ML estimates for materials that may not exist (not calculations).

Crystal; Symmetry; System; Method; Remark; Result
monoclinic ZnAl2TiN4; Pc; Si substituting for Ti; an ML model of the study of a defect (r2SCAN, against HSE06's band edges); further charges may be stable; E_form (mid-gap Fermi level, growth conditions favoring the defect) -0.09 eV
melt-quenched amorphous Ge11Sb32Se10Si25Te22; -; -; ML-r2SCAN+D3; a learned potential made the glass; ΔE_form 0.03 eV atom⁻¹
tetragonal NiAgP; P4/nmm; Ni and Ag on each other's sites, charge: 0; ML-r²SCAN; -; formation energy of a pair of neighbouring anti-site defects 1.33 eV
melt-quenched amorphous Ca33Sb12Se27Te28; -; -; ML-r2SCAN with HSE06's shift; "a learned potential made the glass; this method failed a lab check"; predicted Tauc gap 1.60 eV
a-Al2O3 with a Ti3Y overlayer; -; -; ML-r²SCAN; "a learned potential made the glass; this method failed a lab check"; effective workfunction Φ_eff 3.45 eV
trigonal Al3AgO6; P-3m1; -; ML-HSE; -; predicted E_g 1.99 eV
amorphous In71Nb18Ge11 oxide; -; -; ML-r2SCAN+rVV10; a learned potential made the glass; per-atom formation energy -2.02 eV atom⁻¹
KUBr6; P-43m; -; ML-r²SCAN; -; ion-clamped dielectric constant (r²SCAN) 3.43
K16Ca4Mg3Cd9I48; Cmm2; (001) surface; ML-r2SCAN+rVV10; -; E_vac − E_VBM 6.32 eV
rhombohedral TiTa5B12; R-3m; (10-14) surface plane; ML-r²SCAN; -; work function φ 4.43 eV
melt-quenched amorphous La0.5Al0.42Ga0.08O1.5; -; -; ML-r²SCAN; a learned potential made the glass; ΔE_form -3.33 eV atom⁻¹
tetragonal YZnAsO; P4/nmm; I substituting for O, in the growth that favours it most; ML-r2SCAN with HSE06 band edges; further charges may be stable; defect formation energy with E_F halfway between the VBM and CBM 4.12 eV
amorphous Si47La27Sc22Ta4 oxide; -; -; ML-r²SCAN; a learned potential made the glass; ΔE_form -3.34 eV atom⁻¹
melt-quenched amorphous Ge6S81Se13; -; -; ML-r2SCAN+D3; a learned potential made the glass; ΔE_form -0.01 eV atom⁻¹
hexagonal Ti7GeW; P6/mmm; (10-11) surface plane; ML-r²SCAN; -; E_ads(C) from r2SCAN 0.15 eV
Co/ZnO(10-10) interface; -; -; ML-r2SCAN with HSE06 band edges; this method failed a lab check; electron injection barrier 0.16 eV